{"formula": "spinel Ti2SiN4(110) slab", "xc": "ML-PBEsol", "surface energy per unit area [J/m²]": 1.86}